crystal  space group  system  functional  remark  result
orthorhombic Fe3Ir4Pd  Pmma  -  ML-DFT-r2SCAN  -  plasma frequency 3.23 eV
tetragonal KMoO3(OH)  P43  -  ML-DFT-HSE06  -  estimated electronic band gap 5.59 eV
GeS (2L)  -  -  ML-r2SCAN+rVV10  this method failed a lab check  energy per unit area required to separate the layers 0.461 J m-2
monoclinic BaNp(PO4)2  C2/c  -  ML-DFT-r2SCAN  -  effective hole mass 27.1 m0
(100) cubic YP surface  Fm-3m  -  an ML model of the study of adsorption in HSE06+D4 (starting from r2SCAN's structures)  -  HSE06+D4 adsorption energy of hydrogen 0.62 eV
Li2O(111)–CuZn(110) interface  -  -  ML-r2SCAN+rVV10  this method failed a lab check  reversible work per unit area to separate the interface into two free surfaces 0.53 J m-2
cubic MgTiRuSn  F-43m  -  ML-DFT-r2SCAN  -  effective hole mass 0.87 m0
monoclinic GeNbO3  P21/c  -  ML-DFT-HSE06  without LO-TO splitting  ω_max(Γ) 840 1/cm
orthorhombic Ag3GeTaSi3O12  Ima2  -  ML-DD-RSH-CAM with spin-orbit coupling  -  estimated electronic band gap 5.54 eV
monoclinic K24BaMg3O16  P21/c  -  ML-DFT-r2SCAN  -  bulk modulus B0 33.4 GPa
ZrTe2/single-layer GaTe contact  -  -  ML-r2SCAN+rVV10  -  work of adhesion W_adh for rigid separation 0.24 J m-2
triclinic C14H11IN2S  P-1  -  ML-r2SCAN+rVV10  -  effective hole mass 7.2 m0
LaLuO3/BaSn0.5Ge0.5O3 on SrHfO3(001)  -  -  an ML model of a dielectric-dependent hybrid with spin–orbit coupling  this method failed a lab check  conduction band discontinuity ΔEc (positive if higher in BaSn0.5Ge0.5O3) -4.04 eV
monoclinic Cu2ZnGeO4  P2/m  interstitial S atom (S_i), growth conditions giving the lowest defect formation energy  ML-r2SCAN with HSE06 band edges  further charges may be stable  defect formation energy at mid-gap 3.94 eV
hexagonal ScAgO2  P63/mmc  -  ML-r2SCAN, quasi-harmonic to first order  -  r2SCAN-calculated average linear thermal expansivity at T = 300 K 5.3 10⁻⁶/K
non-crystalline Ti-Mg-O (cation ratio Ti:Mg = 50:50)  -  -  ML-DFT-r2SCAN  a learned potential made the glass  energy of formation per atom -2.92 eV atom⁻¹
amorphous Si43W31Y14Ti12 oxide  -  -  ML-DFT-r2SCAN  a learned potential made the glass  static dielectric constant ε0 8.2
tetragonal La2Pd3AgZn4  P-4m2  -  ML-DFT-r2SCAN  -  estimated electronic band gap 0.00 eV
tetragonal AuSn5Sb4  I4/mmm  -  ML-r2SCAN+rVV10  -  ΔHf 0.03 eV atom⁻¹
monolayer SnO on TiC(100)  -  -  ML-r2SCAN+rVV10  -  work of adhesion W_adh for rigid separation 0.77 J m-2
non-crystalline Te-Al (35 at.% Al, balance Te)  -  -  ML-r2SCAN+rVV10  a learned potential made the glass  ΔE_form -0.33 eV atom⁻¹
monoclinic Sr4Al2O6(O2)  P21/c  -  ML-DFT-r2SCAN  -  estimated electronic band gap 4.04 eV
monoclinic Zr2O2SeS  P21  -  ML-DFT-HSE06  -  estimated electronic band gap 2.96 eV
orthorhombic Hf4Nb2O13  Ima2  -  ML-r2SCANh  -  static k value 32.8